Predictions of a model fitted to DFT for known or invented materials (not simulated directly)

Hf2Ni5PtAs (P4/mmm) by ML-r²SCAN, quasi-harmonic to first order → mean linear thermal expansion coefficient at 300 K from r2SCAN 10.3 ppm/°C
Ta3Al3N5 (P63/mmc) by ML-r²SCAN+rVV10 → bulk elastic modulus 282 GPa
cubic K2O(111)/cubic VN(100) junction by ML-r²SCAN+rVV10 (remark: this method failed a lab check) → work of separation 0.44 J m⁻²
ordered Sn0.5Ge0.5Se (R3m), vacant Ge site (Va_{Ge}) by ML-HSE06 (remark: further charges may be stable) → acceptor ionization energy (-/0) 0.02 eV
film of Ta3Ba on amorphous Al2O3, with 4.5 O/nm² at the interface by ML-r2SCAN (remark: a learned potential made the glass; this method failed a lab check) → effective work function (EWF) 3.12 eV
K0.5Ag0.5TaO3/SrTi0.25Ge0.75O3 on LaAl0.75Sc0.25O3(001) by an ML model of a dielectric-dependent hybrid + SOC (remark: this method failed a lab check) → valence-band offset (K0.5Ag0.5TaO3 minus SrTi0.25Ge0.75O3) 0.35 eV
Fm-3m KF(100) on Fddd TiSi2(010) by ML-r²SCAN+rVV10 (remark: this method failed a lab check) → work of separation 0.56 J m⁻²
YAs on a Ga2AsSb(110) substrate by ML-r²SCAN with HSE06 band edges (remark: this method failed a lab check) → electron barrier height 0.24 eV
WO3(010) with a TiAl(101) overlayer by ML-r²SCAN+rVV10 with HSE06 band edges → electron barrier height -0.15 eV
Mo2B (P63/mmc), (11-20) facet by ML-r²SCAN+rVV10 → surface energy 3.47 J m⁻²
AgGa3As2Se2 (P-4m2), C on As's site, in the growth that favours it most by ML-r²SCAN with HSE06 band edges (remark: further charges may be stable) → formation energy for E_F in the middle of the band gap 2.07 eV
ZrRh3 on an In2AsP(001) substrate by ML-r²SCAN with HSE06 band edges (remark: this method failed a lab check) → electron barrier height 0.01 eV
amorphous Hf21S79 by ML-r²SCAN+rVV10 (remark: a learned potential made the glass) → mass density ρ_m 4.68 g/cm^3
Ba3H2Si2O6 (Pmn21) by ML-r²SCAN+rVV10 → electron effective mass 1.66 m₀
Cs3BSe3O12 (P21/c) by ML-r²SCAN, quasi-harmonic to first order → mean linear thermal expansion coefficient at 300 K from r2SCAN 23.0 ppm/°C
Zr2InSi3 (Pmma), (110) facet by ML-r2SCAN → surface energy 1.44 J m⁻²
Mg3Al28CrN32 (P1) by ML-r2SCAN → E_form -1.47 eV atom⁻¹
a-SiYON (30.3 at.% Si, 8.5 at.% Y, 36.7 at.% O and 24.5 at.% N) by ML-r2SCAN (remark: a learned potential made the glass) → formation energy -2.29 eV atom⁻¹
Rh5Zn2 (C2/c) by ML-r2SCAN → bare plasma frequency ω_pl 2.94 eV
a-MgSiON (22.5 at.% Mg, 21.7 at.% Si, 35.7 at.% O and 20.1 at.% N) by ML-r2SCAN (remark: a learned potential made the glass) → static dielectric constant 8.9
Ba4Mn3Pd3Au (C2/m), neutral vacant Ba site (Va_{Ba}), Ba-rich by ML-r2SCAN → E_f 1.79 eV
La6FeNi7BiPt2W2 (R3) by ML-r2SCAN → modulus of rigidity (G) 33.6 GPa
B1 MgO(100)/monoclinic Al2O3(100) junction by ML-r²SCAN+rVV10 (remark: this method failed a lab check) → work of separation 1.92 J m⁻²
amorphous N2O3/monolayer WSe2 by ML-r²SCAN with hybrid band edges (remark: a learned potential made the glass; this method failed a lab check) → CBO (barrier for electrons) 0.97 eV
interface of GaAsSb (Sb content 50%) with Hg0.25Cd0.5625Mg0.1875Se on a (110) CdS0.625Se0.375 substrate by ML-HSE06 + SOC (remark: this method failed a lab check) → valence-band offset (GaAs0.5Sb0.5 minus Hg0.25Cd0.5625Mg0.1875Se) 1.11 eV
Ag2NbF8 (P21/c) by ML-r²SCAN+U → electron effective mass 4.7 m₀
NaCdZn2F7 (Imma) by ML-HSE06 → ε_inf 2.17
Li2GaBiO5 (Immm) by ML-r2SCAN → electron effective mass 0.44 m₀
Cs2AuF2I (P4/mmm), (101) facet by ML-r²SCAN+rVV10 → surface energy 0.24 J m⁻²
FeH3C4PO4 (Cc), vacant P site (Va_{P}), in the growth that favours it most by ML-r²SCAN with HSE06 band edges (remark: further charges may be stable) → formation energy for E_F in the middle of the band gap 3.40 eV
Se3FeO6 (P1) by ML-r²SCAN+U → modulus of rigidity (G) 18.4 GPa
tetragonal NbAs(103) on top of rhombohedral NaLuS2(0001) by ML-r²SCAN+rVV10 with HSE06 band edges (remark: this method failed a lab check) → electron barrier height 2.95 eV